Machine-learning estimates, not calculations

* polar orthorhombic HfO2, K_Hf substitution next to a missing O atom: ML-estimated HSE06 (remark: shallow levels aren't counted) transition level above valence band (+1/-1) 1.26 eV
* low quartz (SiO2), Ge_Si-P_O pair: ML-HSE06 (remark: shallow levels aren't counted) 0/-1 level relative to the VBM 3.9 eV
* bixbyite In2O3, P-on-O substitution paired with the Sn-on-In substitution at nearest-neighbour distance: estimated HSE06 (remark: shallow levels aren't counted) E(+4/+2) − E_VBM 1.32 eV
* MgO [Fm-3m], vacancy of O next to interstitial Cu: ML-HSE06 (remark: shallow levels aren't counted) ε(+2/+1) − E_V 2.62 eV
* wurtzite AlN [P63mc], tungsten in place of one aluminum atom beside a scandium atom occupying an aluminum site: estimated HSE06 (remark: shallow levels aren't counted) E(+3/+2) − E_VBM 1.53 eV
* bixbyite Y2O3, B on the Y sublattice in the first coordination shell of Zr on the Y sublattice: ML-predicted HSE06 (remark: shallow levels aren't counted) thermodynamic +3/+2 level above the valence band 0.4 eV
* wurtzite GaN [P63mc], P-on-Ga substitution adjacent to Y at a site normally held by Ga: surrogate HSE06 (remark: shallow levels aren't counted) transition level above valence band (+2/0) 2.89 eV
* 2H-WS2, Cd_W-Sc_W complex: ML-HSE06 (remark: shallow levels aren't counted) -2/-3 thermodynamic level (from VBM) 1.46 eV